Predictions of a model fitted to DFT for possibly hypothetical materials

According to ML-r2SCAN, the (10-12) surface plane of ZnIr4La (space group P-6m2) has a specific surface energy of 2.0 J/m^2. According to ML-r2SCAN with HSE06 band edges, substitutional W on the Ge site in Al2ZnGeN4 (space group I-42m) (remark: further charges may be stable) has a (0/1-) defect level above the top of the valence band of 4.3 eV. At the ML-HSE06 level, substitutional N on the S site in ZrS3 (space group Cmcm) (remark: further charges may be stable) shows a (0/1-) defect level above the top of the valence band of 1.1 eV. At the ML-r2SCAN with HSE06 band edges level, substitutional N on the S site in Li4P2S6 (space group P-3m1) (remark: further charges may be stable) shows a (0/1-) defect level above the top of the valence band of 0.7 eV.